Estimates, from a fitted model

For each compound: ML-estimated lattice parameter a [Å]; ML-estimated atomic volume Ω [Å³]; ML-estimated elastic modulus [GPa]; ML-estimated linear thermal expansion coefficient [10⁻⁶/K]; ML-estimated θ_D [K]
C1 Hf1 N2 [I41/amd] = 4.426 11.84 161 6.7 371
Na6S2ClO8H [Fm-3m] = 9.30 13.64 46.6 27.9 387
Cu2ZnSn0.64Ge0.36Se4 [I-4] = 5.676 22.5 69 9.7 251
Fe1 Pr1 Sn1 [P-62m] = 6.071 22.6 91 14.0 247
Bi3 K4 Pd3 S12 [Pm-3n] = 7.33 25.2 34.7 23.8 193
CuAl0.06Ga0.94O2 [R-3m] = 3.019 11.16 168 7.8 487
B4 Cl6 Hg6 Sn1 [P213] = 11.43 23.2 25.6 23.0 138
Ta0.25V0.75S2 [R3m] = 3.411 18.02 71 13.1 301
Cr2 Gd1 Ge20 [Fd-3m] = 9.98 18.99 116 12.8 319
I3 Lu1 S24 [R3m] = 14.33 28.2 16.4 26.5 165
TaFe1.87Co0.13 [Fd-3m] = 6.204 13.11 278 8.9 404
LiCuInF6 [P-31c] = 4.980 11.68 78 17.4 373
Ga2 Ni3 S2 [R-3m] = 5.544 14.35 114 15.1 322
YFe0.4Ni1.6Si2 [I4/mmm] = 3.961 14.97 194 11.6 457
In1 Mg1 Pd2 [Fm-3m] = 6.262 16.42 93 16.7 243
Nb8 Sb2 Se1 [P4/mmm] = 6.141 18.33 206 8.6 328